Estimated by a model fitted to DFT

Formula & System & Theory & Binding energy for $\mathrm{Nb_{Hf}}$′′′ + $\mathrm{Sc_{Hf}}$′ ⇌ ($\mathrm{Nb_{Hf}}$-$\mathrm{Sc_{Hf}}$)′′′′ (positive = bound) [eV] \\
\hline
ferroelectric orthorhombic hafnium oxide & scandium–niobium defect pair ($\mathrm{Sc_{Hf}}$–$\mathrm{Nb_{Hf}}$) & ML-estimated HSE06 & -0.29 \\